Approximate values from a learned model for known or invented materials (not simulated directly).

Within ML-r2SCAN with HSE06 band edges, the β-Ga2O3(100)/YZn3 interface (remark: this method failed a lab check) is found to have a barrier height ΦBn of 0.05 eV. The (20-1) surface of monoclinic Hf4PS5 (C2/m, no. 12) was studied in ML-r2SCAN+rVV10, where its surface energy per unit area equals 0.65 J m⁻². Within ML-HSE06 + SOC, Al0.5625Ga0.4375As0.1875Sb0.8125/InAs on GaSb(110) (remark: this method failed a lab check) is found to have a valence band offset Ev(first layer) − Ev(second layer) of 0.32 eV. Within ML-PBEsol+U, tetragonal MoSiO5 (I4mm, no. 107) is found to have a total (electronic + ionic) dielectric constant of 10.4. the junction between GaAs0.625P0.375 and GaAs, strained to InAs (001) was studied in ML-HSE06 + SOC (remark: this method failed a lab check), where its conduction band offset Ec(second layer) − Ec(first layer) equals -0.10 eV. The (010) surface of monoclinic BaLaGaTe4 (P21/m, no. 11) (from the bulk band edges) was studied in ML-r2SCAN+rVV10, where its E_vac − E_VBM equals 5.15 eV. Within ML-DFT (r2SCAN), triclinic LuMoO4 (P-1, no. 2) is found to have a G of 69 GPa. Within ML-r2SCAN+rVV10, tetragonal K2ZnPo2 (I4/mmm, no. 139) is found to have a predicted energy gap of 1.33 eV. Within ML-HSE06 + SOC, the junction between In0.5Ga0.5As and Al0.5Ga0.5As0.6875P0.3125, strained to InP (001) (remark: this method failed a lab check) is found to have a valence band offset Ev(first layer) − Ev(second layer) of 0.16 eV. Within ML-r2SCAN+rVV10 with HSE06 band edges, Rh(111)/1L ZrSe2 (remark: this method failed a lab check) is found to have a barrier height ΦBn of 0.41 eV. non-crystalline (La2O3)0.61(Al2O3)0.295(ZrO2)0.095 was studied in ML-DFT (r2SCAN) (remark: a learned potential made the glass), where its low-frequency dielectric constant equals 20.9. Within ML-hybrid DFT (HSE06), orthorhombic NaCuPO4 (Pnma, no. 62) is found to have a predicted energy gap of 3.79 eV.